Estimated by a model fitted to DFT

Formula  Method  Remark  Work of separation [J/m²]
Pm-3m MgAu(110) on P4/mmm NbIr(101)  surrogate r2SCAN+rVV10  -  2.95
dysprosium oxytelluride (101) [I4/mmm] on a thorium diselenide (001) [Pnma] substrate  surrogate r2SCAN+rVV10  -  0.96
TiAlN$_2$(110) [P4/mmm] [rock salt (100)] on a CoGa(110) [Pm$\bar{3}$m] substrate  surrogate r2SCAN+rVV10  -  2.03
Na$_2$HgO$_2$(001) [I4/mmm] on a tungsten diselenide (0001) [P6$_3$/mmc] substrate  surrogate r2SCAN+rVV10  -  0.29
NbGa$_3$(101) [I4/mmm] on a silver gallium telluride (110) [I$\bar{4}$2d] substrate  surrogate r2SCAN+rVV10  this method failed a lab check: work of separation  1.54
hafnium(0001) [P6$_3$/mmc] on a vanadium(111) [Im$\bar{3}$m] substrate  surrogate r2SCAN+rVV10  -  4.17
yttrium diboride (10$\bar{1}$1) [P6/mmm] on a ScPd$_3$(111) [Pm$\bar{3}$m] substrate  surrogate r2SCAN+rVV10  -  3.06
carbon(0001) [P6$_3$/mmc] on a gadolinium tantalate (010) [P2/c] substrate  surrogate r2SCAN+rVV10  this method failed a lab check: work of separation  0.25